# Machine-learning estimates for materials that may not exist (not simulated directly)

[ML-r2SCAN with HSE06 band edges] Na₂(NH₃)H₂ in Cm, no. 8, Zn-on-H substitution (Zn_{H}) (remark: further charges may be stable): transition level above valence band (+1/0) = 2.38 eV
[ML-r2SCAN with HSE06 band edges] germanium (Ge) in P6₃/mmc, no. 194, substitutional Sb impurity (Sb_{Ge}) (remark: further charges may be stable): transition level above valence band (+1/0) = 0.48 eV
[ML-HSE06] Mg₄P₆N₁₂O in I-43m, no. 217, native N interstitial (Nᵢ) (remark: further charges may be stable): transition level above valence band (+1/0) = 1.57 eV
[ML-r2SCAN with HSE06 band edges] SrCa₅O₆ in C2/m, no. 12, N-on-O substitution (N_{O}) (remark: further charges may be stable): transition level above valence band (+1/0) = 1.11 eV